{"compound": "triclinic MnMgCa2Ba8Se12", "space_group": "P1", "system": "temperature: 300 K", "method": "ML-r²SCAN+rVV10", "isotopically pure κ_ph [W/(m·K)]": 1.39}
{"compound": "triclinic Ca10Sr4TeSe13", "space_group": "P1", "system": "temperature: 300 K", "method": "ML-r²SCAN+rVV10", "isotopically pure κ_ph [W/(m·K)]": 5.8}
{"compound": "orthorhombic Ti16Sr16O47S", "space_group": "Fmm2", "system": "temperature: 300 K", "method": "ML-r²SCAN", "isotopically pure κ_ph [W/(m·K)]": 2.67}
{"compound": "NaLiPdSe2", "space_group": "Cmc21", "system": "temperature: 300", "method": "ML-r²SCAN+rVV10", "direction-averaged phonon thermal conductivity of the isotopically pure crystal at room temperature from the Boltzmann transport equation with r2SCAN [W/(m·K)]": 1.97}
{"compound": "orthorhombic B6TeO12", "space_group": "Pnnm", "system": "temperature: 300", "method": "ML-r²SCAN", "direction-averaged phonon thermal conductivity of the isotopically pure crystal at room temperature from the Boltzmann transport equation with r2SCAN [W/(m·K)]": 33}
{"compound": "CsSnS3", "space_group": "P-1", "method": "ML-r²SCAN+rVV10", "direction-averaged phonon thermal conductivity of the isotopically pure crystal at room temperature from the Boltzmann transport equation with r2SCAN [W/(m·K)]": 1.00}
{"compound": "orthorhombic Gd2SrO4", "space_group": "Cmcm", "method": "ML-r²SCAN", "direction-averaged phonon thermal conductivity of the isotopically pure crystal at room temperature from the Boltzmann transport equation with r2SCAN [W/(m·K)]": 5.8}
{"compound": "orthorhombic CsNbO3 (cesium niobate)", "space_group": "Pbcm", "system": "temperature: 300 K", "method": "ML-r²SCAN", "isotopically pure κ_ph [W/(m·K)]": 0.92}
{"compound": "cubic PbPdTi", "space_group": "F-43m", "system": "temperature: 300", "method": "ML-r²SCAN", "direction-averaged phonon thermal conductivity of the isotopically pure crystal at room temperature from the Boltzmann transport equation with r2SCAN [W/(m·K)]": 9.5}
{"compound": "cubic AgCaAsS3", "space_group": "P2_13", "system": "temperature: 300", "method": "ML-r²SCAN", "direction-averaged phonon thermal conductivity of the isotopically pure crystal at room temperature from the Boltzmann transport equation with r2SCAN [W/(m·K)]": 0.42}
{"compound": "tetragonal Ga2CuInS4", "space_group": "I-4", "method": "ML-r²SCAN+rVV10", "direction-averaged phonon thermal conductivity of the isotopically pure crystal at room temperature from the Boltzmann transport equation with r2SCAN [W/(m·K)]": 8.0}
{"compound": "monoclinic Sn3TiRb2K6O12", "space_group": "C2/c", "system": "temperature: 300 K", "method": "ML-r²SCAN", "isotopically pure κ_ph [W/(m·K)]": 0.96}